Estimates, from a fitted model

# ML-estimated bulk modulus B [GPa]; ML-estimated average atomic volume [Å³]; ML-estimated thermal conductivity λ [W/(m K)]; ML-estimated formation enthalpy per atom [eV per atom]
TeCr12: 140 12.70 7.9 0.04
Mo(FeSi3)4: 170 12.54 8.5 -0.30
MnCu3: 110 12.66 56 0.00
Eu3NiP4: 64 22.0 4.04 -1.2
Na(NSb3)4: 46 24.6 3.01 0.10
GaO [P21/c]: 90 14.60 15.7 -2.0
Mg0.95Si0.05: 39 22.5 58 -0.03
CuGeO2: 73 12.81 5.4 -1.3